Estimates for ideal, clean interfaces

- Cr2AlC(0001) (P6_3/mmc)/PdAs2(111) (Pa-3) interface: ML-predicted r2SCAN+rVV10 interface separation energy 3.6 J/m^2
- Pm-3m YbIn(111) on Im-3m Nb(111): ML-predicted r2SCAN+rVV10 interface separation energy 2.8 J/m^2
- Be(0001) (P6_3/mmc)/TiO2(110) (P4_2/mnm) interface: ML-predicted r2SCAN+rVV10 (remark: this method failed a lab check: work of separation) interface separation energy 1.3 J/m^2
- P63/mmc LaSeF(0001) on R-3c Ga2O3(0001): ML-predicted r2SCAN+rVV10 interface separation energy 1.6 J/m^2
- CuPd(110) bonded to rhenium diboride-type ReB2(11−20): ML-predicted r2SCAN+rVV10 (remark: this method has passed no lab check, and failed one on pairs that react) work of interfacial separation per unit area 4.3 J/m^2
- RuB2(100) (Pmmn)/YB4(100) (P4/mbm) interface: ML-predicted r2SCAN+rVV10 interface separation energy 2.7 J/m^2
- HgPo(110) (Fm-3m)/LaCrO3(100) (Pnma) interface: ML-predicted r2SCAN+rVV10 (remark: this method failed a lab check: work of separation) interface separation energy 0.9 J/m^2
- Im-3m V(111) on Pm-3m Sr3SnO(100): ML-predicted r2SCAN+rVV10 interface separation energy 2.2 J/m^2